Read every value below as a machine-learned estimate of what the stated method would give, not as a calculation or measurement. Some random noise has been added.

According to ML-estimated r²SCAN, the bulk-to-interface segregation energy for the Ti interstitial at the interface of Si(001) with an overlayer of ErLaO3 (remark: an idealized interface; a learned potential made the glass) equals -6.91 eV.
Density functional theory with ML-estimated r²SCAN puts the interface segregation energy (referenced to the dopant inside the semiconductor, negative if the best interface site attracts it) for substitutional Al where Tl meets Ge(110) (remark: an idealized interface) at about -0.3 eV.
The ML-estimated r²SCAN interfacial dopant segregation energy for the Pt2Ge/Si(001) heterointerface hosting an interstitial Mn atom (remark: an idealized interface) is -1.35 eV.
With the ML-estimated r²SCAN functional, the interfacial segregation energy (energy at the preferred interface site, taking the semiconductor interior as zero) for an interface between Hf3Ge2 (U3Si2 type) and Si(001) containing an interstitial Ta atom (remark: an idealized interface) works out to -3.00 eV.
Checked the ML-estimated r²SCAN segregation energy (final minus initial energy as the dopant leaves the semiconductor interior for the best interface site) for one S atom in place of a host Si atom at the boundary between Si(111) and a film of Pt2Sn3 (relaxed from COD 1522860) (remark: an idealized interface) and got -1.2 eV.
The ML-estimated r²SCAN result for the minimum segregation energy (interface minus semiconductor interior, at the most favourable site) of the Co_i defect at the buried interface of Sr5Si3 (relaxed from COD 8101453)-covered SiGe(001) (remark: an idealized interface) is -1.0 eV.
For a single Cu interstitial placed at the Sc0.9Al0.1O1.5-on-Si(001) interface (remark: an idealized interface; a learned potential made the glass), we find the ML-estimated r²SCAN segregation energy to be -0.6 eV.
[ML-estimated r²SCAN] The segregation energy (dopant energy at the best interface site minus that inside the semiconductor) for an extra Ti atom between lattice sites at the boundary between Si(110) and a film of Hf5Ge3 (remark: an idealized interface) is -2.21 eV.
The ML-estimated r²SCAN functional places the energy of segregation (dopant at the optimal interface site minus dopant in the semiconductor) for Al at a site normally held by Si at the boundary between Si(001) and a film of AuSn (relaxed from COD 1510301) (remark: an idealized interface) at -1.41 eV.
With ML-estimated r²SCAN, the segregation energy (dopant energy at the best interface site minus that inside the semiconductor) for Bi on the Si sublattice at the Si(111) face beneath a layer of Ta2Co (remark: an idealized interface) is about -1.3 eV.
For a system consisting of Nb at an interstitial site where Ti5Si3 meets Ge(110) (remark: an idealized interface), the ML-estimated r²SCAN best-site segregation energy is -4.4 eV.
The segregation energy (dopant energy at the best interface site minus that inside the semiconductor) for the GdSi2/Ge(001) heterointerface hosting the H interstitial (remark: an idealized interface), according to ML-estimated r²SCAN, is -1.7 eV.
In the case of Hf at an interstitial site at the interface of Si(110) with an overlayer of Ga (remark: an idealized interface), the dopant segregation energy from ML-estimated r²SCAN is -3.33 eV.
If ML-estimated r²SCAN is used for the Ta interstitial at the buried interface of EuSi2-covered Si(110) (remark: an idealized interface), the resulting interface segregation energy (referenced to the dopant inside the semiconductor, negative if the best interface site attracts it) is -3.07 eV.
